Within ML-DFT-r2SCAN, RaPF7 (P21/c) is found to have a hole mass of 10 m_e.
Within ML-r²SCAN+rVV10, RhF2Br (C2/m) is found to have a hole mass of 3.0 m_e.
Within ML-r²SCAN+rVV10, MgBe4Zn3O8 (I-43m) is found to have a hole mass of 2.3 m_e.
C7H4Cl4FGaO (P21/m) was studied in ML-r²SCAN+rVV10, where its hole mass equals 6 m_e.
Co2BPSe6 (P2_1/m) was studied in ML-r²SCAN+rVV10, where its hole mass equals 1.1 m_e.
HgZn4Se5 (I-4) was studied in ML-HSE06 with spin-orbit coupling where it matters, averaged at 300 K, over all directions, where its mean hole mass in HSE06 equals 0.6 mₑ.
K3Mg2Zn4CoH18 (P21) was studied in ML-DFT-r2SCAN, where its hole mass equals 8 m_e.
Sr2CdIrO6 (P2_1/c) was studied in ML-DFT-r2SCAN, where its hole mass equals 3.0 m_e.
C28F22P4 (P-1) was studied in ML-r²SCAN+rVV10, where its hole mass equals 5 m_e.
Within ML-r²SCAN+U, CoPtGa2O6 (R3) is found to have a hole mass of 5 m_e.
Rb6CdBr8 (Fm-3m) was studied in ML-r²SCAN+rVV10, where its hole mass equals 10 m_e.
Within ML-r²SCAN+U, RaMg2VO5 (Immm) is found to have a hole mass of 11 m_e.
Na2EuIO6 (P21/c) was studied in ML-DFT-r2SCAN, where its hole mass equals 6 m_e.
CsRb7Ca16Np8S40 (R-3m) was studied in ML-r²SCAN+rVV10, where its hole mass equals 10 m_e.
Within ML-DFT-r2SCAN, RbRu(SeCl4)2 (R-3) is found to have a hole mass of 11 m_e.
Within ML-DFT-r2SCAN, Ac3TaSO10 (P2_1/c) is found to have a hole mass of 5 m_e.
Li2Sc2ZrSe6 (C2/m) was studied in ML-DFT-r2SCAN, where its hole mass equals 0.5 m_e.
SrNi4O8 (R-3m) was studied in ML-r²SCAN+U, where its hole mass equals 3 m_e.
Within ML-r²SCAN+rVV10, Pb4MgSeS4 (C2/m) is found to have a hole mass of 0.28 m_e.
Within ML-r²SCAN+U, Li2NiPdO4 (P2/m) is found to have a hole mass of 2.4 m_e.
Within ML-r²SCAN+rVV10, Ge12H8O10P2W2 (P-1) is found to have a hole mass of 3.0 m_e.
Within ML-r²SCAN+U, Co4TeP6H6PbO18 (Cm) is found to have a hole mass of 9 m_e.
Within ML-r²SCAN+U+rVV10, Ti6CCl14 (Cmce) is found to have a hole mass of 12 m_e.
Rb3SbS3 (P213) was studied in ML-r²SCAN+rVV10, where its hole mass equals 17 m_e.